Crystal, Method, Remark, Work of separation W_sep [J/m²]
Ia-3d Y3Al5O12(110) on Pa-3 SrN2O6(110), ML-r2SCAN+rVV10, this method failed a lab check, 1.22